Y4Cu4O4Se3S [P4mm] | ML-r2SCAN shifted to the HSE06 gap | linear absorption coefficient (direct transitions, 589 nm): 0.0 per μm
InGa3S5 [C2] | ML-r2SCAN+rVV10 shifted to the HSE06 gap | linear absorption coefficient (direct transitions, 589 nm): 0.0 per μm
ThU4O10 [C2] | ML-r2SCAN+U shifted to the HSE06 gap | linear absorption coefficient (direct transitions, 589 nm): 0.0 per μm
Fr2MnVF6 [Fm-3m] | ML-r2SCAN+U shifted to the HSE06 gap | linear absorption coefficient (direct transitions, 589 nm): 0.0 per μm
Cs2K6ZnNi3F16 [I4/mmm] | ML-r2SCAN shifted to the HSE06 gap | linear absorption coefficient (direct transitions, 589 nm): 0.0 per μm
BaSnAsI [P63/mmc] | ML-r2SCAN+rVV10 shifted to the HSE06 gap | linear absorption coefficient (direct transitions, 589 nm): 15.6 per μm
Lu3O2F5 [Pnma] | ML-r2SCAN shifted to the HSE06 gap | linear absorption coefficient (direct transitions, 589 nm): 0.0 per μm
Cs2NaScF6 [Fm-3m] | ML-r2SCAN shifted to the HSE06 gap | linear absorption coefficient (direct transitions, 589 nm): 0.0 per μm
AgCaInF6 [P42nm] | ML-r2SCAN shifted to the HSE06 gap | linear absorption coefficient (direct transitions, 589 nm): 0.0 per μm
ZnCoSe2 [P-4m2] | ML-r2SCAN shifted to the HSE06 gap | linear absorption coefficient (direct transitions, 589 nm): 0.0 per μm
BaAu2GaTeS3 [P1] | ML-r2SCAN+rVV10 shifted to the HSE06 gap | linear absorption coefficient (direct transitions, 589 nm): 5.8 per μm
Rb2Zr2Tl2SbIrSe10 [Pca2_1] | ML-r2SCAN+rVV10 shifted to the HSE06 gap | linear absorption coefficient (direct transitions, 589 nm): 8.6 per μm
Ge2CaSbO6 [P2_1/c] | ML-r2SCAN shifted to the HSE06 gap | linear absorption coefficient (direct transitions, 589 nm): 0.0 per μm
Na2GeO3 [P63/mcm] | ML-r2SCAN shifted to the HSE06 gap | linear absorption coefficient (direct transitions, 589 nm): 0.0 per μm
C2H18MgBr2O12S2 [P-1] | ML-r2SCAN+U+rVV10 shifted to the HSE06 gap | linear absorption coefficient (direct transitions, 589 nm): 0.0 per μm
K3RbPu2Se6 [C2/m] | ML-r2SCAN+rVV10 shifted to the HSE06 gap | linear absorption coefficient (direct transitions, 589 nm): 14.5 per μm
K2CaNpSe4 [P2/m] | ML-r2SCAN+rVV10 shifted to the HSE06 gap | linear absorption coefficient (direct transitions, 589 nm): 0.1 per μm
CaBiS3 [P2_12_12_1] | ML-r2SCAN+rVV10 shifted to the HSE06 gap | linear absorption coefficient (direct transitions, 589 nm): 3.8 per μm
C8H14CaO12 [P-1] | ML-r2SCAN+rVV10 shifted to the HSE06 gap | linear absorption coefficient (direct transitions, 589 nm): 0.0 per μm
KCsCu2Br4 [I222] | ML-r2SCAN shifted to the HSE06 gap with spin–orbit coupling | linear absorption coefficient (direct transitions, 589 nm): 0.0 per μm
GdYO2Po [I4mm] | ML-r2SCAN shifted to the HSE06 gap | linear absorption coefficient (direct transitions, 589 nm): 0.3 per μm
K6Mn4Zn4F23 [Fm-3m] | ML-r2SCAN+U shifted to the HSE06 gap | linear absorption coefficient (direct transitions, 589 nm): 0.0 per μm
NaAsTeO5 [P-1] | ML-r2SCAN shifted to the HSE06 gap | linear absorption coefficient (direct transitions, 589 nm): 0.0 per μm
CeMnAsSe [P4/nmm] | ML-r2SCAN shifted to the HSE06 gap | linear absorption coefficient (direct transitions, 589 nm): 13.8 per μm
Cs3Au2Br [P4/mmm] | ML-r2SCAN shifted to the HSE06 gap | linear absorption coefficient (direct transitions, 589 nm): 0.0 per μm
Ba5Sb2O2 [C2/m] | ML-r2SCAN+rVV10 shifted to the HSE06 gap | linear absorption coefficient (direct transitions, 589 nm): 9.9 per μm
C10H11NTe [C2] | ML-r2SCAN+rVV10 shifted to the HSE06 gap | linear absorption coefficient (direct transitions, 589 nm): 0.0 per μm
La6SbH9N2 [C2/m] | ML-r2SCAN shifted to the HSE06 gap | linear absorption coefficient (direct transitions, 589 nm): 13.2 per μm
NaBi2NbO6 [P-1] | ML-r2SCAN+U shifted to the HSE06 gap | linear absorption coefficient (direct transitions, 589 nm): 0.0 per μm
Sr3Mn2O6 [R-3c] | ML-r2SCAN+U shifted to the HSE06 gap | linear absorption coefficient (direct transitions, 589 nm): 0.0 per μm
RbLi3UFeCl10 [P-31c] | ML-r2SCAN+U+rVV10 shifted to the HSE06 gap | linear absorption coefficient (direct transitions, 589 nm): 0.0 per μm
C14H16K2F6N6O8S2 [C2/m] | ML-r2SCAN+rVV10 shifted to the HSE06 gap | linear absorption coefficient (direct transitions, 589 nm): 0.0 per μm